Machine-learning estimates, not calculations

Formula, Space group, System, Method, Result
orthorhombic YF3, -, interstitial Zr with charge +2, estimated HSE06, activation energy for migration 1.71 eV
WS2, -, "P atom at an interstitial site carrying total charge +1, bulk 2H", estimated HSE06, diffusion barrier 1.02 eV
TaC, -, "Nb_C–V_C complex, rock-salt", ML-predicted r2SCAN, diffusion barrier 4.23 eV
SrTiO3, I4/mcm, "interstitial In diffusion, tetragonal, charge +1", ML-HSE06, migration barrier 1.13 eV
fcc Cu, -, vacancy-assisted Sr on Cu sites (with V_Cu), surrogate r2SCAN, migration enthalpy 1.41 eV
germanium, -, vacancy-mediated Au_Ge (V_Ge partner) in the +1 charge state, estimated HSE06, energy barrier for diffusion (excluding formation) 0.92 eV
zinc-blende ZnTe, -, interstitially diffusing Sn [-2], ML-HSE06, long-range migration barrier 0.92 eV
In2O3, Ia-3, "vacancy-mediated Ni_In (V_In partner), q = -2, bixbyite", estimated r2SCAN, activation energy for migration 2.14 eV
Si2N2O, -, "+3 state of Nb_i, orthorhombic", ML-estimated r2SCAN, rate-limiting migration barrier 1.16 eV
BeO, -, "0 state of vacancy-mediated S_O (V_O partner), wurtzite", ML-predicted HSE06, migration barrier 5.28 eV
rhombohedral YOF, -, interstitially diffusing Hf carrying total charge +2, ML-estimated r2SCAN, hopping barrier for long-range diffusion 2.13 eV
zinc-blende ZnSe, -, "mobile interstitial Sn, q = +1", ML-estimated r2SCAN, activation energy for migration 0.85 eV
rutile SnO2, -, "diffusion of interstitial vanadium, 2+ charge state", ML-estimated DFT (r2SCAN), migration barrier 0.95 eV
3C-SiC, -, +2 state of N on Si moving with a neighbouring V_Si, estimated HSE06, migration enthalpy 7.52 eV
Si3N4, -, "Fe on interstitial sites, q = +2, β-phase", ML-estimated r2SCAN, migration barrier 0.37 eV
bulk 2H-MoS2, -, Nb_int in charge state +1, ML-predicted r2SCAN, migration energy 1.36 eV